Calculated results with some random noise added

approximate HSE06 predicts that the (Mg_C–P_C) defect complex in cubic carbon in Fd-3m has an E_bind ((Mg_C-P_C)⁰ formed from Mg_C⁻ + P_C⁺, energy released on pairing) of 2.44 eV.
approximate HSE06 gives the (Ge_Zr–Hf_Zr) defect complex in monoclinic zirconium oxide in P2_1/c an E_bind ((Ge_Zr-Hf_Zr)⁺ formed from Ge_Zr⁺ + Hf_Zr⁰, energy released on pairing) of 0.43 eV.
approximate HSE06 predicts that Al on Y's site next to a vacancy of Y in cubic Y2O3 in Ia-3 (remark: the host may rearrange around Al_Y–v_Y(0)) has an E_bind (neutral pair from neutral constituents, energy released on pairing) of 1.59 eV.
approximate HSE06 gives the (Al_Ga–C_Ga) defect complex in wurtzite gallium mononitride an E_bind (neutral pair from neutral constituents, energy released on pairing) of -0.32 eV.
approximate HSE06 predicts that the (H_i–H_i) defect complex in zinc-blende ZnS has an E_bind (Fermi level in the middle of the gap, energy released on pairing) of 1.09 eV.
approximate HSE06 predicts that Ti on Al's site next to Zr on Al's site in wurtzite AlN in P63mc has an E_bind ((Ti_Al-Zr_Al)⁻ formed from Ti_Al⁻ + Zr_Al⁰, energy released on pairing) of 0.84 eV.
approximate HSE06 predicts that the (Si_Ge–O_i) defect complex in α-germanium has an E_bind ((Si_Ge-O_i)⁰ formed from Si_Ge⁰ + O_i⁰, energy released on pairing) of 0.94 eV.
approximate HSE06 predicts that the (S_Si–Zn_Si) defect complex in c-elemental silicon has an E_bind (neutral pair from neutral constituents, energy released on pairing) of 3.48 eV.
approximate HSE06 gives the (N_S–O_S) defect complex in 2H-molybdenum(IV) sulfide (remark: N_S–O_S(0) has its parts in two layers) an E_bind (Fermi level at the valence band maximum, energy released on pairing) of -0.26 eV.
approximate HSE06 gives the (Ag_Zn–Vac_O) defect complex in wurtzite zinc monoxide in P6_3mc an E_bind ((Ag_Zn-Vac_O)⁺ formed from Ag_Zn⁻ + Vac_O²⁺, energy released on pairing) of 2.01 eV.
approximate HSE06 gives La on Ca's site next to Na on Ca's site in CaF2 in Fm-3m (remark: the host may rearrange around La_Ca–Na_Ca(-2); the host may rearrange around La_Ca(-2); some electrons of La_Ca(-2) may be the host's own; a lower state of La_Ca(-2) may be missing) an E_bind (Fermi level at the conduction band minimum, energy released on pairing) of 0.33 eV.
approximate HSE06 predicts that F on O's site next to Ga on In's site in bixbyite In2O3 in Ia-3 has an E_bind (neutral pair from neutral constituents, energy released on pairing) of -0.07 eV.
approximate HSE06 gives the (Nb_Hf–Sc_Hf) defect complex in monoclinic hafnium dioxide in P2_1/c an E_bind ((Nb_Hf-Sc_Hf)⁺ formed from Nb_Hf⁺ + Sc_Hf⁰, energy released on pairing) of 0.41 eV.
approximate HSE06 gives the (As_Si–Ge_Si) defect complex in α-quartz silicon(IV) oxide in P3_221 an E_bind ((As_Si-Ge_Si)⁺ formed from As_Si⁺ + Ge_Si⁰, energy released on pairing) of 0.4 eV.
approximate HSE06 predicts that the (N_C–O_C) defect complex in 4H-carborundum has an E_bind (neutral pair from neutral constituents, energy released on pairing) of 0.22 eV.
approximate HSE06 gives Ca on Ga's site next to Ge on Ga's site in beta-Ga2O3 in C2/m an E_bind ((Ca_Ga-Ge_Ga)⁺ formed from Ca_Ga⁰ + Ge_Ga⁺, energy released on pairing) of -0.03 eV.
approximate HSE06 gives the (Si_Sb–Si_Sb) defect complex in zinc-blende gallium(III) antimonide an E_bind ((Si_Sb-Si_Sb)²⁻ formed from Si_Sb⁻ + Si_Sb⁻, energy released on pairing) of -0.49 eV.
approximate HSE06 gives the (As_B–C_As) defect complex in cubic boron monoarsenide (remark: As_B–C_As(0) can rearrange into a lower defect; As_B–C_As can rearrange into a lower defect) an E_bind ((As_B-C_As)⁰ formed from As_B⁺ + C_As⁻, energy released on pairing) of 1.23 eV.
approximate HSE06 gives the (Vac_O–Vac_Zr) defect complex in monoclinic hafnium zirconate in Pc (ordered alloy) (remark: the host may rearrange around v_O–v_Zr(0); v_Zr can rearrange into a lower defect) an E_bind ((Vac_O-Vac_Zr)⁰ formed from Vac_O²⁺ + Vac_Zr²⁻, energy released on pairing) of 2.2 eV.
approximate HSE06 predicts that the (O_P–S_P) defect complex in zinc-blende indium monophosphide in F-43m (remark: the host may rearrange around O_P–S_P(0)) has an E_bind (neutral pair from neutral constituents, energy released on pairing) of 0.41 eV.
approximate HSE06 predicts that the (P_Si–Si_Hf) defect complex in hafnon (hafnium(IV) silicate) has an E_bind ((P_Si-Si_Hf)⁰ formed from P_Si⁺ + Si_Hf⁻, energy released on pairing) of 0.89 eV.
approximate HSE06 gives Mg on Sc's site next to N on O's site in cubic Sc2O3 in Ia-3 an E_bind ((Mg_Sc-N_O)⁻ formed from Mg_Sc⁻ + N_O⁰, energy released on pairing) of 0.16 eV.
approximate HSE06 predicts that the (Si_Ga–Si_Ga) defect complex in monoclinic indium gallium zinc oxide in P2/m (ordered alloy) has an E_bind ((Si_Ga-Si_Ga)²⁺ formed from Si_Ga⁺ + Si_Ga⁺, energy released on pairing) of 0.13 eV.
approximate HSE06 predicts that the (Be_B–Vac_B) defect complex in cubic boron nitride (remark: Be_B–v_B can rearrange into a lower defect) has an E_bind ((Be_B-Vac_B)⁻ formed from Be_B⁻ + Vac_B⁰, energy released on pairing) of -0.3 eV.